Estimated by a model fitted to DFT

1. GaSe(0001) (P6<sub>3</sub>/mmc)/rhombohedral GaF<sub>3</sub>(0001): estimated r2SCAN+rVV10 work of separation W<sub>sep</sub> 0.2 J/m2
2. P63/mmc Co(10-10) on Fm-3m ErSb(100): estimated r2SCAN+rVV10 work of separation W<sub>sep</sub> 2.3 J/m2
3. γ′-Cu<sub>3</sub>Al(100)/trirutile MgSb<sub>2</sub>O<sub>6</sub>(101): estimated r2SCAN+rVV10 (remark: this method failed a lab check: work of separation) work of separation W<sub>sep</sub> 1.8 J/m2
4. half-Heusler VFeSb(110)/monoclinic Ba<sub>2</sub>ZnO<sub>3</sub>(001): estimated r2SCAN+rVV10 work of separation W<sub>sep</sub> 1.6 J/m2
5. Pm-3m ZrRu(110) on Fm-3m Na2S(111): estimated r2SCAN+rVV10 (remark: this method failed a lab check: work of separation) work of separation W<sub>sep</sub> 0.7 J/m2
6. cubic LaTe(100)/trigonal Ti<sub>3</sub>O(0001): estimated r2SCAN+rVV10 work of separation W<sub>sep</sub> 1.8 J/m2
7. fcc Rh(110)/MAX-phase Ti<sub>2</sub>GaN(0001): estimated r2SCAN+rVV10 work of separation W<sub>sep</sub> 6.1 J/m2
8. η′-Cu<sub>6</sub>Sn<sub>5</sub>(001)/cubic YB<sub>12</sub>(110): estimated r2SCAN+rVV10 work of separation W<sub>sep</sub> 2.3 J/m2
9. I4/m Nb5Te4(100) on R-3m Bi2Te2S(0001): estimated r2SCAN+rVV10 (remark: this method failed a lab check: work of separation) work of separation W<sub>sep</sub> 0.2 J/m2
10. bcc Cs(110)/cubic LiBr(110): estimated r2SCAN+rVV10 (remark: this method failed a lab check: work of separation) work of separation W<sub>sep</sub> 0.3 J/m2
11. Fm-3m Pd(110) on Pm-3n Nb3Sn(111): estimated r2SCAN+rVV10 work of separation W<sub>sep</sub> 5 J/m2
12. Pmmn Cu3Al(100) on P63/mmc Cd(0001): estimated r2SCAN+rVV10 work of separation W<sub>sep</sub> 1.7 J/m2
13. cubic BaSnO<sub>3</sub>(110)/tetragonal AgInS<sub>2</sub>(110): estimated r2SCAN+rVV10 work of separation W<sub>sep</sub> 1.4 J/m2
14. Be(0001)–B-terminated ScB<sub>2</sub>(0001) interface: estimated r2SCAN+rVV10 (remark: this method has passed no lab check, and failed one on pairs that react) work of separation W<sub>sep</sub> 4.4 J/m2
15. tetragonal NbAs(001)/B1 NaI(110): estimated r2SCAN+rVV10 (remark: this method failed a lab check: work of separation) work of separation W<sub>sep</sub> 0.9 J/m2
16. cubic HfO<sub>2</sub>(110)/B1 NaI(110): estimated r2SCAN+rVV10 work of separation W<sub>sep</sub> 0.8 J/m2
17. Li(110)–KTaO<sub>3</sub>(110) interface: estimated r2SCAN+rVV10 (remark: this method failed a lab check: a work of adhesion's change between two substrates) work of separation W<sub>sep</sub> 1.4 J/m2
18. cubic CoAl(100)/monoclinic CoGe(001): estimated r2SCAN+rVV10 work of separation W<sub>sep</sub> 5.1 J/m2
19. P-3m1 Ag2F(10-10) on Pnma Co2Si(101): estimated r2SCAN+rVV10 work of separation W<sub>sep</sub> 2.4 J/m2
20. rhombohedral B<sub>13</sub>C<sub>2</sub>(0001)/hexagonal Ru(10-11): estimated r2SCAN+rVV10 work of separation W<sub>sep</sub> 4.9 J/m2
21. P63/mmc Ti2InN(10-10) on Pmmm KAuO2(001): estimated r2SCAN+rVV10 (remark: this method failed a lab check: work of separation) work of separation W<sub>sep</sub> 0.2 J/m2
22. β-Ta<sub>2</sub>N(10-10)/tetragonal TiH<sub>2</sub>(101): estimated r2SCAN+rVV10 work of separation W<sub>sep</sub> 3.1 J/m2
23. cubic TaC(100)/orthorhombic AgCuS(110): estimated r2SCAN+rVV10 (remark: this method failed a lab check: work of separation) work of separation W<sub>sep</sub> 1.1 J/m2
24. hexagonal MoS<sub>2</sub>(0001)/hexagonal WS<sub>2</sub>(0001): estimated r2SCAN+rVV10 work of separation W<sub>sep</sub> 0.4 J/m2
25. fcc Pd(100)/cubic BeS(110): estimated r2SCAN+rVV10 (remark: this method failed a lab check: work of separation) work of separation W<sub>sep</sub> 1.5 J/m2
26. Pm-3m Ni3Si(111) on P63mc AlN(11-20): estimated r2SCAN+rVV10 (remark: this method failed a lab check: work of separation) work of separation W<sub>sep</sub> 2.1 J/m2
27. Ce(001)–Al-terminated AlB<sub>2</sub>(0001) interface: estimated r2SCAN+rVV10 (remark: this method has passed no lab check, and failed one on pairs that react) work of separation W<sub>sep</sub> 2.3 J/m2
28. anti-ThCr2Si2-type Gd<sub>2</sub>BiO<sub>2</sub>(101)/hexagonal Zr(10-11): estimated r2SCAN+rVV10 work of separation W<sub>sep</sub> 2.4 J/m2
29. cubic ZrC(100)/tetragonal CdZnTe<sub>2</sub>(100) [zincblende (110)]: estimated r2SCAN+rVV10 (remark: this method failed a lab check: work of separation) work of separation W<sub>sep</sub> 0.7 J/m2
30. Os(0001)–K-terminated KMgF<sub>3</sub>(001) interface: estimated r2SCAN+rVV10 (remark: this method failed a lab check: a work of adhesion's change between two substrates) work of separation W<sub>sep</sub> 0.4 J/m2
31. cubic TiN(100)/α-Th(100): estimated r2SCAN+rVV10 work of separation W<sub>sep</sub> 1.9 J/m2
32. Pm-3m FeCo(110) on Pnma SrZrO3(010): estimated r2SCAN+rVV10 (remark: this method failed a lab check: work of separation) work of separation W<sub>sep</sub> 1.5 J/m2